Surrogate-model predictions for known or invented materials:

Crystal, Symmetry, Functional, Average linear CTE at 300 K (r2SCAN) [ppm/K]
hexagonal Ba₂BN, No. 187, "ML-r²SCAN, quasi-harmonic to first order", 17